# Machine-learning estimates for possibly hypothetical materials (not first-principles results)

With ML-r2SCAN+rVV10 with HSE06 band edges, we obtain for the carbon(0001) [P63/mmc]/platinum tetrafluoride (010) [Fdd2] interface (remark: this method failed a lab check) an n-type SBH of 0.93 eV.